These calculated values have been blurred a little, so none is exact

compound & space group & system & method & remark & result \\
\hline
wurtzite AlN & - & B atom occupying an Al site & approximate HSE06 & - & +1/0 charge-state transition energy above the VBM 0.97 eV \\
alpha-quartz SiO2 & - & substitutional C on the O site adjacent to the Ge-on-Si substitution & approximate HSE06 & C_O–Ge_Si can rearrange into a lower defect & binding energy when E_F lies at the conduction band's bottom 0.64 eV \\
4H-SiC & - & Mg on Si's site next to P on Si's site & approximate HSE06 & - & binding energy evaluated at mid-gap 0.92 eV \\
h-BN & P63/mmc & N at a B site beside a B atom occupying a N site & approximate HSE06 & - & transition level above valence band (0/-2) 2.9 eV \\